Values estimated by a neural network for possibly hypothetical materials (not calculations)

At the ML-r2SCAN shifted to the HSE06 gap level, Ba3AlO4Cl (Pnma) shows an index of refraction along c at a wavelength of 589 nm of 1.86.
At the ML-r2SCAN+rVV10 shifted to the HSE06 gap level, K2Pt3Se6U (#69) shows an index of refraction along c at a wavelength of 589 nm of 2.94.
According to ML-r2SCAN+U shifted to the HSE06 gap, Tl2Ni2TeO6 (C2/m) has an index of refraction along c at a wavelength of 589 nm of 2.40.
At the ML-r2SCAN shifted to the HSE06 gap level, BeN2O6 (#148) shows an index of refraction along c at a wavelength of 589 nm of 1.64.
According to ML-r2SCAN+U shifted to the HSE06 gap, Sn6Mo2S3Br24OF8 (Cm) has an index of refraction along c at a wavelength of 589 nm of 2.11.
According to ML-r2SCAN+rVV10 shifted to the HSE06 gap, Po2S2Se4W (#156) has an index of refraction along c at a wavelength of 589 nm of 3.87.
According to ML-r2SCAN+rVV10 shifted to the HSE06 gap, AsBaCdMgSb (#1) has an index of refraction along c at a wavelength of 589 nm of 4.02.
At the ML-r2SCAN shifted to the HSE06 gap level, Ni2MnSnO6 (R3) shows an index of refraction along c at a wavelength of 589 nm of 2.63.
According to ML-r2SCAN shifted to the HSE06 gap, Cl3Lu3O6U (#176) has an index of refraction along c at a wavelength of 589 nm of 2.18.
According to ML-r2SCAN+rVV10 shifted to the HSE06 gap, Cs2InNaSb2 (#72) has an index of refraction along c at a wavelength of 589 nm of 3.69.
At the ML-r2SCAN+rVV10 shifted to the HSE06 gap level, AsBiCaSr2 (#123) shows an index of refraction along c at a wavelength of 589 nm of 3.72.
According to ML-r2SCAN shifted to the HSE06 gap, BiCaO12P3Ti (#161) has an index of refraction along c at a wavelength of 589 nm of 1.95.
According to ML-r2SCAN+rVV10 shifted to the HSE06 gap, C6H10F6N4Pb (#14) has an index of refraction along c at a wavelength of 589 nm of 1.67.
At the ML-r2SCAN+rVV10 shifted to the HSE06 gap level, Bi2O2(SO4) (P21212) shows an index of refraction along c at a wavelength of 589 nm of 2.13.
According to ML-r2SCAN+rVV10 shifted to the HSE06 gap, C17H9Cl2NO3Zn (#2) has an index of refraction along c at a wavelength of 589 nm of 1.98.
According to ML-r2SCAN+U shifted to the HSE06 gap, CaCs2LiO4 (#70) has an index of refraction along c at a wavelength of 589 nm of 1.77.
At the ML-r2SCAN shifted to the HSE06 gap level, BiNb2O8Sb (#4) shows an index of refraction along c at a wavelength of 589 nm of 2.37.
At the ML-r2SCAN+U shifted to the HSE06 gap level, Ba4CrO15Ti4Y (#65) shows an index of refraction along c at a wavelength of 589 nm of 2.38.
According to ML-r2SCAN+rVV10 shifted to the HSE06 gap, Ba2BrNdO3 (#129) has an index of refraction along c at a wavelength of 589 nm of 1.95.
At the ML-r2SCAN+rVV10 shifted to the HSE06 gap level, Mg9S2Se5Te2 (#31) shows an index of refraction along c at a wavelength of 589 nm of 2.22.
According to ML-r2SCAN+rVV10 shifted to the HSE06 gap, Br6CsSnTl (#149) has an index of refraction along c at a wavelength of 589 nm of 1.89.
At the ML-r2SCAN+U shifted to the HSE06 gap level, CuGd2LaO6 (#2) shows an index of refraction along c at a wavelength of 589 nm of 2.36.
At the ML-r2SCAN shifted to the HSE06 gap level, F5Mg2Pd (#63) shows an index of refraction along c at a wavelength of 589 nm of 1.56.
At the ML-r2SCAN+rVV10 shifted to the HSE06 gap level, Cl3NaTl (#146) shows an index of refraction along c at a wavelength of 589 nm of 1.98.
According to ML-r2SCAN+U shifted to the HSE06 gap, MoNb2O6 (#136) has an index of refraction along c at a wavelength of 589 nm of 2.75.
According to ML-r2SCAN shifted to the HSE06 gap, AgTe2H11 (P-4) has an index of refraction along c at a wavelength of 589 nm of 2.00.
At the ML-r2SCAN shifted to the HSE06 gap level, O2SeY2 (#164) shows an index of refraction along c at a wavelength of 589 nm of 2.32.
At the ML-r2SCAN shifted to the HSE06 gap level, HfS5Sc2 (#62) shows an index of refraction along c at a wavelength of 589 nm of 3.26.
At the ML-r2SCAN shifted to the HSE06 gap level, Li4PbPtO6 (C2) shows an index of refraction along c at a wavelength of 589 nm of 2.20.
According to ML-r2SCAN shifted to the HSE06 gap, AgFrH3 (#139) has an index of refraction along c at a wavelength of 589 nm of 2.07.
According to ML-r2SCAN+rVV10 shifted to the HSE06 gap, Cl4CsTl (#14) has an index of refraction along c at a wavelength of 589 nm of 1.84.
At the ML-r2SCAN+U shifted to the HSE06 gap level, FeHfMoO6 (P42nm) shows an index of refraction along c at a wavelength of 589 nm of 2.78.